Estimates for ideal, clean interfaces

Compound & Functional & Remark & Work of separation [J/m²] \\
\hline
Os(0001)/La2SiO5(−101) stack & ML-r2SCAN+rVV10 & this method failed a lab check: a work of adhesion's change between two substrates & 1.33 \\
TaIr3(110)/CaF2(110) interface & ML-r2SCAN+rVV10 & this method failed a lab check: work of separation & 1.39 \\
Ir(100)/CaHCl(001) interface & ML-r2SCAN+rVV10 & this method failed a lab check: work of separation & 0.74 \\
MgB2(10-11)/Mn2Au(001) interface & ML-r2SCAN+rVV10 & - & 2.97 \\
R-3m CuCrO2(1-102) on Pmc21 ScAlN2(100) [wurtzite (11-20)] & ML-r2SCAN+rVV10 & - & 1.52 \\
P41212 SiO2(100) on I-43d Sc4C3(110) & ML-r2SCAN+rVV10 & - & 3.47 \\
Fm-3m Co(100) on R-3m NiCl2(0001) & ML-r2SCAN+rVV10 & this method failed a lab check: work of separation & 0.22 \\
Ta4AlC3(0001)/YPt2(100) interface & ML-r2SCAN+rVV10 & - & 4.11 \\